Surrogate-model predictions

formula  method  remark  result
film of hexagonal TaSi2 (10-11) on cubic La (100)  estimated r²SCAN+rVV10  -  interface separation energy 3 J/m^2
film of α2-Ti3Al (0001) on ferroelectric orthorhombic HfO2 (210)  estimated r²SCAN+rVV10  this method failed a lab check: work of separation  interface separation energy 2.2 J/m^2
film of tetragonal TaO2 (101) on β′-NbRu (111)  estimated r²SCAN+rVV10  -  interface separation energy 3.08 J/m^2
film of orthorhombic PtGe2 (010) on cubic KCl (100)  estimated r²SCAN+rVV10  this method failed a lab check: work of separation  interface separation energy 0.25 J/m^2
film of hexagonal LaGa2 (0001) on 413 MAX phase AlTi4N3 (0001)  estimated r²SCAN+rVV10  -  interface separation energy 3.57 J/m^2
Pm-3n Mo3Si(110) on P63/mmc Ti(0001)  estimated r²SCAN+rVV10  -  interface separation energy 5.22 J/m^2
Na (110) coating on C-terminated W2C (110) (ζ-Fe2N type)  estimated r²SCAN+rVV10  this method has passed no lab check, and failed one on pairs that react  work of interfacial separation per unit area 1.46 J/m^2
film of tetragonal Ta2Si (101) on cubic TmAu (110)  estimated r²SCAN+rVV10  -  interface separation energy 2.97 J/m^2
film of orthorhombic Ru4Si3 (001) on loellingite FeAs2 (010)  estimated r²SCAN+rVV10  this method failed a lab check: work of separation  interface separation energy 2.66 J/m^2
film of tetragonal Sn (101) on CrB-type TaB (001)  estimated r²SCAN+rVV10  -  interface separation energy 2.73 J/m^2
film of hexagonal NiAs (10-10) on rhombohedral SrSn2As2 (0001)  estimated r²SCAN+rVV10  -  interface separation energy 0.7 J/m^2
film of TiSi2 (001) (Cmcm) on cubic Fe (100)  estimated r²SCAN+rVV10  -  interface separation energy 4.77 J/m^2
Fm-3m PaN(111) on P212121 GeF2(101)  estimated r²SCAN+rVV10  this method failed a lab check: work of separation  interface separation energy 3.11 J/m^2
film of α-Pt2Si (112) on orthorhombic La2TiO5 (001)  estimated r²SCAN+rVV10  this method failed a lab check: work of separation  interface separation energy 1.18 J/m^2
film of hexagonal BN (0001) on TiSi2-type RuAl2 (111)  estimated r²SCAN+rVV10  -  interface separation energy 0.37 J/m^2
film of δ-NbN (100) on tetragonal TaO2 (100)  estimated r²SCAN+rVV10  -  interface separation energy 1.32 J/m^2